Machine-learning estimates, not calculations

compound & theory & remark & work of separation [J/m^2] \\
\hline
TiH$_2$(101) (I4/mmm)/RuGa$_2$(001) (Fddd) & ML-predicted r2SCAN+rVV10 & this method failed a lab check: work of separation & 2.47 \\
SrTiO$_3$(100) (Pm$\bar{3}$m)/Cu$_2$WS$_4$(001) (I$\bar{4}$2m) & ML-predicted r2SCAN+rVV10 & - & 0.51 \\